Rough figures, taken from calculations and perturbed at random

Task: estimate the approximate HSE06 result for a vacancy of Hf next to a vacancy of O in monoclinic HfO2 in P21/c (remark: the host may rearrange around v_Hf–v_O(+1); the host may rearrange around v_Hf–v_O(0)).
Answer: (0/1+) thermodynamic transition level below the conduction band edge 3.88 eV

Task: estimate the approximate HSE06 result for a pair made of interstitial Cu and Sn incorporated on the Si sublattice in α-quartz silica in #154.
Answer: pairing energy for (Sn_Si–Cu_i)^{••} from Sn_Si^{×} + Cu_i^{••} (energy cost of separating the pair) 0.95 eV